# Neural-network predictions (not simulated directly)

[ML-r²SCAN] Y4Au2Ga (R-3m): plasma energy ħω_p = 2.73 eV
[ML-r²SCAN] AuPtPdMg4 (R3m, no. 160): plasma energy ħω_p = 6.32 eV
[ML-r²SCAN] AuCu2La6 (Immm, no. 71): plasma energy ħω_p = 1.92 eV
[ML-r²SCAN] GdZrGe (I4/mmm): plasma energy ħω_p = 2.97 eV
[ML-r²SCAN] Sn4Au2Y3 (C2/m, no. 12): plasma energy ħω_p = 3.13 eV
[ML-r²SCAN] MnLaC2 (Cc, no. 9): plasma energy ħω_p = 1.46 eV
[ML-r²SCAN] Pt2NiLa (R-3m, no. 166): plasma energy ħω_p = 2.84 eV
[ML-r2SCAN+U] Fe13O20 (I41/a, no. 88): plasma energy ħω_p = 1.02 eV
[ML-r²SCAN] Sn9Ga4Lu2Gd3B6 (R3m, no. 160): plasma energy ħω_p = 3.02 eV
[ML-r²SCAN] W3Ru7Ag5Hf (P4/mmm, no. 123): plasma energy ħω_p = 4.04 eV
[ML-r²SCAN] BaIrAl3 (Imma): plasma energy ħω_p = 1.77 eV
[ML-r²SCAN] Ca2Al2AsRh (P-42m, no. 111): plasma energy ħω_p = 3.73 eV
[ML-r²SCAN] Fe2V13 (P-1, no. 2): plasma energy ħω_p = 3.95 eV
[ML-r²SCAN] Zn4Ni15Rh (P4/n, no. 85): plasma energy ħω_p = 4.20 eV
[ML-r²SCAN] Ru4Sr2Si3P (P4mm, no. 99): plasma energy ħω_p = 3.67 eV
[ML-r²SCAN] AuRhCa4 (P4/mmm, no. 123): plasma energy ħω_p = 2.73 eV